Task: estimate the ML-r2SCAN result for trigonal Zr2Ti15Tl3Mo (P-3m1).
Answer: sunlight absorbed by an opaque piece 41 %